Estimates for ideal, clean interfaces

estimated r2SCAN+rVV10 gives P4/mmm CoPt(101) grown on P6_3/mmc Ti(0001) a work of separation of 5.46 J/m².
estimated r2SCAN+rVV10 gives the TiB(101)–Pd(111) interface (remark: this method has passed no lab check, and failed one on pairs that react) a work of separation of 4.09 J/m².